Machine-learning estimates for possibly hypothetical materials (not simulated directly)

[ML-r2SCAN+rVV10] Y2RuO7 in Cmcm, #63, (331) surface plane: surface energy = 0.71 J/m²
[ML-DFT (r2SCAN)] LaBi3S6 in P2_1/m, #11, (100) surface plane: surface energy = 0.30 J/m²